Approximate values from a learned model for materials that may not exist.

crystal	symmetry	functional	incompressibility [GPa]
Lu2FeSi6	C222	ML-DFT-r2SCAN	119
Y2CuGa	P21/m	ML-DFT-r2SCAN	69
SrCu2AlSe4	I222	ML-r²SCAN+rVV10	54
Pu2Ni5GeAs2Rh	P3m1	ML-DFT-r2SCAN	140
LaRhIn2	Cmcm	ML-DFT-r2SCAN	82
Nd2CBr	P63/mmc	ML-DFT-r2SCAN	71
Sc2FeCu6O12	C2/m	ML-DFT-r2SCAN	170
Ho3Cu3AlSi2	Cmc21	ML-DFT-r2SCAN	98
Mg12Ta3SbO16	P-1	ML-r²SCAN+U	151
ScRh3Si	Pm-3m	ML-r²SCAN+rVV10	218
Ni2SiO4	P42/mcm	ML-r²SCAN+U	202
Cs2RbNd3Te12	P-1	ML-r²SCAN+rVV10	22.3